crystal & symmetry & theory & cohesive energy of the solid [eV/atom] \\
\hline
ReBaO3 & #12 & ML-r²SCAN & 5.99 \\
LaWN3 & Ama2 & ML-r²SCAN & 6.45 \\
NiSc4Ge3 & #25 & ML-r²SCAN & 4.86 \\
Pu6SeS7 & #63 & ML-r²SCAN & 5.19 \\
InIr8Ca3 & #160 & ML-r²SCAN & 5.86 \\
Tm6Ag2GeBiS8 & #160 & ML-r²SCAN & 5.12 \\
SnCu4YS2O7 & #129 & ML-r²SCAN & 4.60 \\
Co2Y2GeSiC & #8 & ML-r²SCAN & 5.45 \\
potassium disilicate (K2Si2O5) & #87 & ML-r²SCAN+rVV10 & 5.62 \\
magnesium silicon arsenide (MgSiAs2) & #148 & ML-r²SCAN & 3.42 \\
K2NaZrSeBrF4 & I4mm & ML-r²SCAN & 4.44 \\
Li2SiSe3 & Cmc21 & ML-r²SCAN & 3.58 \\
ZrInBa2O6 & #123 & ML-r²SCAN & 5.67 \\
Hg5In8Cd15Se24O8 & #88 & ML-r²SCAN+rVV10 & 3.00 \\
Cu2SrGe2 & #139 & ML-r²SCAN & 3.87 \\
Ba2Zr3Si5 & C2/c & ML-r²SCAN & 5.04 \\